Neither calculated nor measured, every value below is a machine-learned model's estimate of what the named method would find. Some random noise has been added.

Using surrogate r²SCAN+rVV10, we find that the relaxed interfacial work of separation for rutile-type RuO$_{2}$(110) coated with Ir(001), with 6.4e14 atoms/cm² of Cl at the boundary (remark: this method has passed no lab check, and failed one on pairs that react) is 0.5 J/m2.
The surrogate r²SCAN+rVV10 data give the relaxed adhesion energy (work per area to split the interface, minimized over which surface keeps the impurity) for TiN(001) deposited over a sheet density of 8.6e14 O atoms per cm² on ZrO$_{2}$(210) (polar orthorhombic hafnia type) (remark: this method failed a lab check: a work of adhesion's change between two substrates) as about 1.1 J/m2.
Note that the surrogate DFT-r2SCAN work of separation after relaxation for an interface holding 11.5 atoms of Mg per square nanometre between Cu(111) and Ta-terminated TaN(0001) (tungsten carbide type) (remark: not checked against measurements) is 2.5 J/m2.
Within the surrogate DFT-r2SCAN approximation, the relaxed work of separation (cost per unit area of detaching the film, with the impurity on the more favourable face) for B-terminated aluminium diboride-type TaB$_{2}$(0001) coated with Pb(111), with B at 6.7 atoms per nm² at the boundary (remark: not checked against measurements) takes the value 0.7 J/m2.
In this work, the relaxed work of separation (impurity left on the energetically preferred surface) for the Ru(0001)/Zr-terminated aluminium diboride-type ZrB$_{2}$(0001) boundary decorated with B impurities at 1.4e15 cm⁻² (remark: this method has passed no lab check, and failed one on pairs that react) at the surrogate r²SCAN+rVV10 level is 5.6 J/m2.
For a film of Pd(001) on O-terminated delafossite-type PtCoO$_{2}$(0001) with 8.5e14 S atoms per square centimetre at the interface (remark: this method has passed no lab check, and failed one on pairs that react), the relaxed work of adhesion expected from surrogate r²SCAN+rVV10 is 0.8 J/m2.
Within the surrogate DFT-r2SCAN approximation, the separation energy per unit area (after relaxation, impurity kept on the side that minimizes the energy) for Cu(111) on monoclinic tungsten trioxide-type WO$_{3}$(010) with 8.1e14 Mg atoms per square centimetre where the two meet (remark: not checked against measurements) takes the value 1.6 J/m2.
Q: What is the surrogate r²SCAN+rVV10 work of adhesion (energy per area to part the interface into relaxed surfaces, leaving the impurity where the energy is lower) for the Be(0001)/rock salt-type KBr(110) junction incorporating 7.2e14 atoms/cm² of B (remark: this method failed a lab check: a work of adhesion's change between two substrates)? A: about 0.31 J/m2.
For Ag(111) on Ti-terminated 211 MAX-type Ti$_{2}$SC(0001) with Cl at 2/3 monolayer coverage trapped beneath the film (remark: not checked against measurements), the interfacial work of separation (both surfaces relaxed, impurity retained by the one that binds it more strongly) expected from surrogate DFT-r2SCAN is 0.2 J/m2.
Note on the Pt(001)-on-monoclinic tungsten trioxide-type WO$_{3}$(010) interface carrying 1/4 ML of B (remark: this method failed a lab check: a work of adhesion's change between two substrates): relaxed work of separation with surrogate r²SCAN+rVV10 is 0.8 J/m2.
Within the surrogate r²SCAN+rVV10 approximation, the interfacial work of separation for In(101) deposited over S at a dose of 7.2e14 cm^-2 on β-YF3-type YF$_{3}$(010) (remark: this method failed a lab check: a work of adhesion's change between two substrates) takes the value 0.1 J/m2.
This section concerns Pb(001) on MnP-type NiSi(011) with H at a coverage of 0.88 ML where the two meet (remark: not checked against measurements), whose work of adhesion (energy per area to part the interface into relaxed surfaces, leaving the impurity where the energy is lower) in surrogate DFT-r2SCAN is 0.29 J/m2.
The value we adopt for the surrogate DFT-r2SCAN work of separation after relaxation of Si-terminated W5Si3-type W$_{5}$Si$_{3}$(110) coated with Sb(0001), with an amount of B equivalent to 1.88 ML at the boundary (remark: not checked against measurements) is about 0.1 J/m2.
The surrogate r²SCAN+rVV10 relaxed work of separation for the W(110)/FeSi-type RhSi(001) junction incorporating 5.7e14 C atoms per square centimetre (remark: this method has passed no lab check, and failed one on pairs that react) is 2.87 J/m2.
